# Neural-network predictions for possibly hypothetical materials (not simulated directly)

Compound	Space group	Case	Functional	Result
CdC12N2H10I2	P-1	-	ML-r2SCAN+rVV10	m_h* 2.51 m0
Ba2Mg2MnNiF8	P2_13	-	ML-r²SCAN	m_h* 14.6 m0
CsRb7Pu4Np4Se16	P-3	carriers: both	ML-HSE06 with spin-orbit coupling where it matters, averaged at 300 K, over all directions	average effective mass of holes with the HSE06 hybrid functional 3.11 m0
Li10Zn5Si2Ge3O20	C2	-	ML-r²SCAN	m_h* 5.4 m0
Sr3ScTa3N8	C2	-	ML-r²SCAN	m_h* 1.10 m0
KCaMnBr5	C2/c	-	ML-r2SCAN+U+rVV10	m_h* 4.4 m0
U2IrO8·2H2O	Fddd	-	ML-r²SCAN	m_h* 3.7 m0
Fr2RbPtO6	Fm-3m	-	ML-r2SCAN+U	m_h* 8.7 m0